Estimates for ideal, clean interfaces

According to ML-estimated r²SCAN+rVV10, a fluorite-type dysprosium dihydride (111)/orthorhombic lanthanum gallate (110) stack (remark: this method failed a lab check: work of separation) has a work per unit area to separate the interface into two free surfaces of 1.4 J/m2.